Task: estimate the ML-HSE06 hybrid DFT result for Sb(Sn) in Sn3TeSe2 [P3m1, No. 156] (remark: further charges may be stable).
Answer: ε(+/0) − Ev 0.4 eV